Machine-learning estimates, not calculations

{"formula": "InNbO4 (010) [P2/c]/CaIn2P2 (0001) [P63/mmc]", "xc": "ML-r²SCAN+rVV10", "work of separation [J/m²]": 1.67}